Approximate values: calculated results with some random noise added.

For reference, the approximate HSE06 hybrid DFT binding energy (positive if bound) for neutral pair from neutral constituents for a Ga(As)-Ga(As) pair in cubic GaAs is about 0.9 eV.
Property: E_c(MoO3) - E_c(Bi2Te2Se); system: MoO3 on Bi2Te2Se (remark: unreliable, as it has next to no gap); approximate r²SCAN+rVV10 with HSE06 band edges value: -0.15 eV.
The approximate r2SCAN meta-GGA segregation energy from bulk GaAs for interfacial Si occupying Ga or In lattice sites in the In0.5Ga0.5P/GaAs(001) heterostructure (at a coverage of 0.78 × 10¹⁴ atoms cm⁻²) is about -0.07 eV.
The predicted transition level (2+/0) above E_v for a H(i)-Sb(Si) pair in diamond cubic Si (Fd-3m, #227), using approximate r2SCAN meta-GGA, is about -0.60 eV.
In the case of diffusion of interstitial palladium in zinc-blende CdTe (F-43m, #216, q = 0), the energy barrier for three-dimensional migration from approximate HSE06 hybrid DFT is 0.17 eV.
In this work, the binding energy (positive if bound) for neutral pair from neutral constituents for a Zn(Ga)-Fe(Ga) pair in beta-Ga2O3 (C2/m, #12) at the approximate HSE06 hybrid DFT level is about 0.17 eV.
If approximate r2SCAN meta-GGA is used for Pt3Sc on amorphous ZrO2 (remark: a learned potential made the glass), the resulting rigid work of separation is 2.8 J m⁻².
The short answer is that the approximate HSE06 hybrid DFT migration energy in the (0 0 1) plane for diffusion of interstitial arsenic in wurtzite GaN (P63mc, #186, q = -1) (remark: In r2SCAN a form with the displaced host atom further from the guest, or the host further rearranged, lies up to 0.3 eV below the lowest compact form) is about 2.3 eV.
We report the approximate HSE06 hybrid DFT energy barrier for three-dimensional migration for diffusion of interstitial silicon in zinc-blende ZnS (F-43m, #216, q = +4) (remark: In r2SCAN a form with the displaced host atom further from the guest, or the host further rearranged, lies up to 0.5 eV below the lowest compact form) as about 2.6 eV.
If you need the lowest obtained energy ΔE_min at 5.67 Å defect spacing and charge +2, measured from the closest-pair configuration for a Te(As)-O(As) pair in zinc-blende GaAs, approximate r2SCAN meta-GGA gives -0.05 eV.
For a Sb(Sn)-N(O) pair in rutile SnO2 (P42/mnm, #136) (remark: N_O–Sb_Sn(+6) may not be converged; the host may rearrange around N_O–Sb_Sn(+6); N_O(+5) can rearrange into a lower defect; N_O(+5) may not be converged; the host may rearrange around N_O(+5)), the binding energy (positive if bound) for N(O)^{5+} + Sb(Sn)^{+} -> (N(O)-Sb(Sn))^{6+} at the approximate PBE0 level of theory is -1.0 eV.
The predicted binding energy (positive if bound) for neutral pair from neutral constituents for Ge on Si's site next to Sb on Si's site in diamond cubic Si (Fd-3m), using approximate HSE06 hybrid DFT, is about 0.43 eV.
The entry for diffusion of interstitial nitrogen in 4H-SiC (P63mc, #186, q = 0, unpaired electrons: 1) records the approximate r2SCAN meta-GGA three-dimensional diffusion barrier (upper limit) as 3.23 eV.
We consider Al_Si at the a-Ti0.50Si0.50/Si contact (plane 2, site 1, 4 Si neighbours, sample 14), for which the approximate HSE06 (Ansatz, unrelaxed) electron Schottky barrier shift Δφ_Bn is 0.25 eV.
The table lists the approximate r²SCAN+rVV10 with HSE06 band edges E_v(In2Se3-oct) - E_v(PtTeSe) for PtTeSe/In2Se3-oct bilayer (remark: this method failed a lab check: barrier for holes) as about -1.55 eV.
In the approximate HSE06 hybrid DFT description of Co migration by the interstitial mechanism in GaN (P63mc, wurtzite, charge +2, unpaired electrons: 3), the migration energy in the (0 0 1) plane is about 1.39 eV.
At the approximate HSE06 hybrid DFT level, the binding energy (positive if bound) for neutral pair from neutral constituents for a Si(Hf)-Al(Hf) pair in monoclinic HfO2 is about 1.5 eV.
Here the E_v(AlP0.875Sb0.125) - E_v(Ge0.875Sn0.125) for the junction between AlSb0.125P0.875 and Sn0.125Ge0.875, coherently strained to (110)-oriented Ge is given by approximate HSE06+SOC as -1.63 eV.
